Approximate values from a learned model for known or invented materials

[ML-hybrid DFT (HSE06)] SrGaAsTe in Cmc21, (011) surface, from the bulk band edges: IP = 4.73 eV
[ML-DFT (r2SCAN)] CaNd2ZrO6 in R-3, (14-50) surface, from the bulk band edges (remark: 4f levels left out): IP = 5.88 eV
[ML-DFT (r2SCAN)] Li2O4U in Pbam, no. 55, (010) face, from the bulk band edges: IP = 6.27 eV
[ML-hybrid DFT (HSE06)] Sr6Ca2Sb3AsO2 in I4/mmm, (101) surface, from the bulk band edges: IP = 2.65 eV
[ML-DFT (r2SCAN)] CuNiO2 in R-3m, no. 166, (11-20) face, from the bulk band edges: IP = 5.05 eV
[ML-hybrid DFT (HSE06)] Ba6O16SbV3 in R3m, no. 160, (11-20) face, from the bulk band edges: IP = 5.90 eV
[ML-hybrid DFT (HSE06)] F8N4P4 in P21/c, no. 14, (001) face, from the bulk band edges: IP = 8.82 eV
[ML-r2SCAN+rVV10] As4Ga2MgSn in I-42m, no. 121, (001) face, from the bulk band edges: IP = 5.08 eV
[ML-hybrid DFT (HSE06)] CsI4Ti in P4/nmm, no. 129, (001) face, from the bulk band edges: IP = 5.33 eV
[ML-hybrid DFT (HSE06)] Ba3S8V2 in C2/c, no. 15, (001) face, from the bulk band edges: IP = 5.23 eV
[ML-r2SCAN+rVV10] As2K2MnSe6 in P21/c, no. 14, (011) face, from the bulk band edges: IP = 4.72 eV
[ML-hybrid DFT (HSE06)] BeMg4Se5 in R3m, no. 160, (11-20) face, from the bulk band edges: IP = 6.51 eV
[ML-hybrid DFT (HSE06)] Be2Zn2Sb2Se2S5 in C2/m, (31-2) surface, from the bulk band edges: IP = 6.01 eV
[ML-DFT (r2SCAN)] Hg2VO3 in P-1, (01-1) surface, from the bulk band edges: IP = 5.96 eV
[ML-hybrid DFT (HSE06)] BiRhS in P213, no. 198, (110) face, from the bulk band edges: IP = 5.12 eV
[ML-DFT (r2SCAN)] HfO8TiZr2 in P-1, no. 2, (01-1) face, from the bulk band edges: IP = 7.27 eV